# Output of a DFT surrogate for possibly hypothetical materials

Formula, Theory, Remark, ΔE_form [eV/atom]
amorphous Co46Zr54, ML-r²SCAN, a learned potential made the glass, -0.1
a-(Sn0.82Si0.18)O2, ML-r2SCAN+rVV10, a learned potential made the glass, -1.9
a-Hf16.3Al8.9Ba6.7Ti5.2O63, ML-r2SCAN+rVV10, a learned potential made the glass, -3.5
a-Hf24.6Y6.7Al3.9O64.9, ML-r2SCAN+rVV10, a learned potential made the glass, -3.7
a-Si27.2B5.2Y4.9O48.9N13.8, ML-r2SCAN+rVV10, a learned potential made the glass, -2.5
a-(Ti0.62Zr0.38)O2, ML-r2SCAN+rVV10, a learned potential made the glass, -3.4
amorphous As65Al35 oxynitride with 29% N, ML-r2SCAN+rVV10, a learned potential made the glass, -1.7
"amorphous germanium-arsenic-antimony-tellurium (25 at.% Ge, 16 at.% As, 27 at.% Sb and 32 at.% Te)", ML-r2SCAN+rVV10, a learned potential made the glass, 0.1
a-Zn27.1Sn10.2Ge5.1O57.6, ML-r2SCAN+rVV10, a learned potential made the glass, -1.7
amorphous Sb39Ge26Sn21Zn14 oxide, ML-r2SCAN+rVV10, a learned potential made the glass, -1.6
"amorphous indium-germanium-silicon-tellurium (17 at.% In, 5 at.% Ge, 50 at.% Si and 28 at.% Te)", ML-r2SCAN+rVV10, a learned potential made the glass, 0.0
amorphous Sn7In11Se82, ML-r2SCAN+rVV10, a learned potential made the glass, -0.1
a-Zr17.4Ti8Sr6.9La4O63.7, ML-r2SCAN+rVV10, a learned potential made the glass, -3.6
"amorphous germanium-silicon-antimony-tellurium (29 at.% Ge, 19 at.% Si, 30 at.% Sb and 22 at.% Te)", ML-r2SCAN+rVV10, a learned potential made the glass, 0.1
a-Y45.1O29.7N25.3, ML-r2SCAN+rVV10, a learned potential made the glass, -2.7
glassy TiZrOx (Ti:Zr = 77:23), ML-r2SCAN+rVV10, a learned potential made the glass, -3.4
amorphous Sr63Zr37 oxide, ML-r2SCAN+rVV10, a learned potential made the glass, -3.4
a-Hf15.3Si10.8Al8.7O65.2, ML-r2SCAN+rVV10, a learned potential made the glass, -3.3
"amorphous germanium-selenium-sulfur (12 at.% Ge, 53 at.% Se and 35 at.% S)", ML-r2SCAN+rVV10, a learned potential made the glass, 0.0
a-La21.1Zr13Si5.3Hf1.2O36.8N22.6, ML-r2SCAN+rVV10, a learned potential made the glass, -2.8
a-Y14.9Ta14.9W2.6O67.5, ML-r2SCAN+rVV10, a learned potential made the glass, -3.4
a-Ta18.1Te5.73Ti5.43Nb0.9O69.83, ML-r2SCAN+rVV10, a learned potential made the glass, -2.7
amorphous Sc-doped BaO (17 cation % Sc), ML-r2SCAN+rVV10, a learned potential made the glass, -3.0
tungsten-magnesium metallic glass (67 at.% W and 33 at.% Mg), ML-r²SCAN, a learned potential made the glass, 0.5
"amorphous Hf/Al/Ba-doped ZrO2 (8 cation % Hf, 7 cation % Al and 4 cation % Ba)", ML-r2SCAN+rVV10, a learned potential made the glass, -3.6
a-Hf28La9.7Y2.8O28.5N30.9, ML-r2SCAN+rVV10, a learned potential made the glass, -2.7
amorphous K54Zr22Mg19Sn5 oxide, ML-r2SCAN+rVV10, a learned potential made the glass, -2.6
Ni7Fe3 metallic glass, ML-r²SCAN, a learned potential made the glass, 0.0
amorphous Si87Hf13 oxynitride with 30% N, ML-r2SCAN+rVV10, a learned potential made the glass, -2.4
a-(P0.52Nb0.39Ta0.09)2O5, ML-r2SCAN+rVV10, a learned potential made the glass, -2.6
amorphous Si52Mg48 oxide, ML-r2SCAN+rVV10, a learned potential made the glass, -3.0
a-Zr20.4Hf9.2Al4.4O65.9, ML-r2SCAN+rVV10, a learned potential made the glass, -3.6